Machine-learning estimates for real and hypothetical materials (not calculations):

ordered Hf0.5Ti0.5Cr2 in F-43m, no. 216, neutral titanium vacancy, Ti-rich / ML-r²SCAN / energy of formation: 4.33 eV